These calculated values have been blurred a little, so none is exact

Formula, Symmetry, Case, Method, Remark, Result
α-quartz SiO2, -, N substituting for O and P occupying one Si site side by side, approximate HSE06, -, fixed-charge binding energy for N_O(-1) + P_Si(+1) → N_O–P_Si(0) 2.21 eV
HfO2, Pca21, Ti on the Hf sublattice directly beside the Sc-on-Hf substitution, approximate HSE06, the host may rearrange around Sc_Hf–Ti_Hf(+1); the host may rearrange around Sc_Hf–Ti_Hf(+2), thermodynamic charge transition level (+2/+1) from the valence band 0.42 eV